Estimates, from a fitted model

For each compound: ML-estimated compression modulus [GPa]; ML-estimated volume per atom V₀ [Å³ per atom]
Sm₀.₉₆Tb₀.₀₄CrS₃ is 100, 18.7
Be₁.₉₂Te₀.₉₃₆Mn₀.₁₀₄O₄ is 67, 11.9
Ti₀.₇₅Ta₀.₂₅B₀.₉₉₄ is 229, 10.7
Ca₀.₈₃Cu₀.₁₇Al₂O₄ is 122, 11.6
LiZn₂CdF₇ is 78, 11.8
MgBeAg₂ is 87, 15.2
Hf₀.₇₅Sc₀.₂₅ is 88, 23
CaLa2SiH4S8 is 48.3, 19.1
KLi₅As₂ is 25.6, 19.6
Dy₃Ga₃Ir₄Si₃ is 152, 17.1
K6TlF9 is 28.7, 18.6
Fe₂Gd₀.₉₇Pr₀.₀₃ is 102, 16.9
Ba₃MoNb₀.₉Sb₀.₁O₈.₅ is 68, 15.4
GaO is 95, 14.7
RbPr₀.₅Y₀.₅S₂ is 43.7, 28
Rh₀.₀₅Os₀.₉₅ is 397, 14.0
LiAg3(RhS3)2 is 70, 18.2
CsMgSe₂ClO₁₁ is 27.7, 15.9
BiSb0.078As0.072 is 36.7, 34
Sc2SO6 is 119, 11.7
W₃Ga₇ is 158, 15.7
B₄Ru (Pnnm) is 275, 7.9
Ti₀.₉₆Si₁.₅₃₆Ge₀.₃₈₄Mo₀.₁₂ (Fd-3m) is 148, 14.4
EuPt₃Se₄ (Pm-3) is 99, 21